Rb3KTh2Se6 (P21/c)
functional: ML-r2SCAN+rVV10
formation energy per atom: -1.82 eV/atom

Fe₆NiIn (P4/mmm)
functional: ML-GGA-PBEsol
resistivity ρ at 300 K: 10.9 μΩ cm

VFeB₂ (013) surface (Amm2)
functional: ML-RPBE
energy of adsorption of CO (GGA-RPBE): -1.44 eV

ZrTiCP (P63mc)
functional: ML-r2SCAN meta-GGA
bulk modulus B0: 183 GPa

KTaₓSb₁₋ₓO₃ (x = 0.5)/CaZrₓTi₁₋ₓO₃ (x = 0.75) heterojunction grown on SrTiO₃(001)
functional: an ML model of a dielectric-dependent hybrid + SOC
remark: this method failed a lab check
conduction-band offset (CaZr₀.₇₅Ti₀.₂₅O₃ minus KTa₀.₅Sb₀.₅O₃): 0.01 eV

LiCd₂InSe₂S₂ (Pmc2₁)
functional: ML-r2SCAN+rVV10
remark: without LO-TO splitting
highest Γ-point phonon frequency: 376 cm⁻¹

β-Al₀.₅In₀.₂₅Ga₁.₂₅O₃/β-Al₁.₂₅In₀.₅Ga₀.₂₅O₃ heterojunction grown on β-Al₁.₂₅Ga₀.₇₅O₃(2̄01)
functional: an ML model of a dielectric-dependent hybrid + SOC
remark: this method failed a lab check
valence-band offset (β-Al₀.₅In₀.₂₅Ga₁.₂₅O₃ minus β-Al₁.₂₅In₀.₅Ga₀.₂₅O₃): 0.03 eV

MnFeSeO5 (I41/amd)
functional: ML-HSE06, on the structure from r2SCAN+rVV10
ion-clamped dielectric constant from the HSE06 hybrid functional: 3.84

Y3Hf3Zn3W2N13 (P-1), (110) surface
functional: ML-r2SCAN meta-GGA
ionization energy: 4.74 eV

Ag2KErF6 (Fm-3m)
functional: ML-r2SCAN meta-GGA
remark: without LO-TO splitting
highest Γ-point phonon frequency: 489 cm⁻¹

CdSe (R3m), substitutional Fe on the Cd site (Fe_{Cd}), in the growth environment that most promotes this defect
functional: ML-r2SCAN with HSE06 band edges
remark: further charges may be stable
E_form (EF at midgap): 0.24 eV

K2PdIn2O6 (C2/m)
functional: ML-r2SCAN meta-GGA
average electron effective mass: 2.74 m_e

Ba₅Ca₅Sn₄Sb₃Ru (Pnma)
functional: ML-r2SCAN meta-GGA
formation energy per atom: -0.91 eV/atom

amorphous Si44Sc39Ta17 oxynitride with 28% N
functional: an ML model of a learned potential
volumetric mass density: 4.21 g cm⁻³

AlNbO₄ (I4₁md)
functional: ML-r2SCAN meta-GGA
average electron effective mass: 1.50 m_e

Sr₃Al₂S₆ (111̄) surface (C2/c), from the bulk band edges
functional: ML-r2SCAN+rVV10
ionization energy: 5.41 eV

In₀.₆₈₇₅Al₀.₂₅Ga₀.₀₆₂₅As/In₀.₅Al₀.₅As₀.₇₅P₀.₂₅ heterojunction grown on GaSb(001)
functional: ML-HSE06 + SOC
remark: this method failed a lab check
valence-band offset (In₀.₆₈₇₅Al₀.₂₅Ga₀.₀₆₂₅As minus In₀.₅Al₀.₅As₀.₇₅P₀.₂₅): 0.10 eV

Pt₂SiO₆ (P3̄1m)
functional: ML-r2SCAN meta-GGA
average electron effective mass: 0.93 m_e

Ta₂GaC(0001) (P6₃/mmc)/Mg₂SiO₄(101) (Pnma) contact
functional: ML-r2SCAN+rVV10 with HSE06 band edges
remark: this method failed a lab check
Schottky barrier Φn: 2.26 eV

Ho₄ZrPdS₁₀ (Pnma)
functional: ML-r2SCAN meta-GGA
modulus of rigidity: 42.1 GPa

Bi (R3̄m), dilute-limit Zn incorporation
functional: ML-r2SCAN+rVV10
solution energy referenced to the solute's elemental chemical potential: 0.89 eV

glassy Ta₇₅Al₂₅ (mass density 2.610 g cm⁻³)
functional: ML-r2SCAN+rVV10
remark: a learned potential made the glass
formation energy: 0.25 eV/atom

Y₅Ge₃(101̄0) (P6₃/mcm)/TeO₂(110) (P4₁2₁2) contact
functional: ML-r2SCAN+rVV10 with HSE06 band edges
remark: this method failed a lab check
Schottky barrier Φn: 1.45 eV

amorphous In48Ta28Sn24 oxide
functional: ML-r2SCAN with HSE06's shift
remark: a learned potential made the glass; this method failed a lab check
estimated band gap energy by the Tauc method: 3.36 eV